According to ML-r²SCAN, orthorhombic Ba$_{4}$Hf$_{3}$O$_{10}$ (Pbca) has a cohesive energy (E$_{coh}$) of 6.83 eV/atom. At the ML-r²SCAN level, orthorhombic Ir$_{2}$Ni$_{28}$PtRh (Amm2) shows a cohesive energy (E$_{coh}$) of 4.86 eV/atom. According to ML-r²SCAN, triclinic AuBa$_{4}$Mg (P-1) has a cohesive energy (E$_{coh}$) of 2.47 eV/atom. According to ML-r²SCAN+rVV10, orthorhombic AlCd$_{2}$S$_{2}$Sb (Cmc2$_{1}$) has a cohesive energy (E$_{coh}$) of 3.18 eV/atom. According to ML-r²SCAN, rhombohedral Ba$_{2}$Cu$_{15}$Zn$_{2}$ (R-3m) has a cohesive energy (E$_{coh}$) of 3.39 eV/atom. According to ML-r²SCAN, YScZn4 (P6/mmm) has a cohesive energy (E$_{coh}$) of 2.83 eV/atom. According to ML-r²SCAN, cubic Ga$_{3}$Mn$_{4}$TaTi$_{2}$Zr$_{2}$ (Fm-3m) has a cohesive energy (E$_{coh}$) of 4.50 eV/atom. At the ML-r²SCAN+rVV10 level, triclinic C$_{13}$H$_{10}$NO$_{2}$Nb (P1) shows a cohesive energy (E$_{coh}$) of 5.39 eV/atom. At the ML-r²SCAN+rVV10 level, NaNbTe2 (P21/m) shows a cohesive energy (E$_{coh}$) of 3.96 eV/atom. At the ML-r²SCAN level, orthorhombic Ce$_{2}$S$_{5}$TiZr (Cmc2$_{1}$) shows a cohesive energy (E$_{coh}$) of 5.76 eV/atom. According to ML-r²SCAN+rVV10, trigonal Bi$_{8}$Ge$_{7}$Na$_{8}$PdSe$_{24}$ (P3m1) has a cohesive energy (E$_{coh}$) of 3.27 eV/atom. At the ML-r²SCAN+rVV10 level, rhombohedral CaGe$_{2}$K$_{2}$LiTe$_{6}$ (R3) shows a cohesive energy (E$_{coh}$) of 3.21 eV/atom. According to ML-r²SCAN, tetragonal AlCo$_{4}$Ir$_{2}$Si (P-4m2) has a cohesive energy (E$_{coh}$) of 5.51 eV/atom. At the ML-r²SCAN level, monoclinic CaN$_{2}$Ta$_{2}$ (P2/m) shows a cohesive energy (E$_{coh}$) of 6.69 eV/atom. At the ML-r²SCAN level, tetragonal F$_{5}$H$_{15}$In$_{4}$K$_{8}$ (P4/mmm) shows a cohesive energy (E$_{coh}$) of 2.64 eV/atom. At the ML-r²SCAN level, hexagonal BPt$_{4}$Si (P-6m2) shows a cohesive energy (E$_{coh}$) of 6.04 eV/atom. At the ML-r²SCAN+rVV10 level, monoclinic La$_{2}$Rb$_{4}$S$_{7}$ (C2/c) shows a cohesive energy (E$_{coh}$) of 4.19 eV/atom. According to ML-r²SCAN, NdMg3As3 (R-3) has a cohesive energy (E$_{coh}$) of 3.59 eV/atom. According to ML-r²SCAN, Mo3MgSb4 (R-3m) has a cohesive energy (E$_{coh}$) of 3.62 eV/atom. At the ML-r²SCAN+rVV10 level, orthorhombic Ga$_{2}$GeSe$_{5}$ (Pnma) shows a cohesive energy (E$_{coh}$) of 3.44 eV/atom. According to ML-r²SCAN+rVV10, monoclinic C$_{8}$H$_{7}$ClO$_{3}$ (P2$_{1}$) has a cohesive energy (E$_{coh}$) of 4.96 eV/atom. At the ML-r²SCAN level, V3GeC (Cmcm) shows a cohesive energy (E$_{coh}$) of 5.67 eV/atom. According to ML-r²SCAN, cubic Ba$_{3}$In$_{4}$Ir$_{4}$ (I-43m) has a cohesive energy (E$_{coh}$) of 4.41 eV/atom. According to ML-r²SCAN, trigonal CGa$_{2}$Mg$_{4}$N (P-3m1) has a cohesive energy (E$_{coh}$) of 3.38 eV/atom.